| Crystal | Space group | Theory | Bulk modulus [GPa] |
|---|---|---|---|
| AuRu(SO4)2 | P-1 | ML-DFT-r2SCAN | 39 |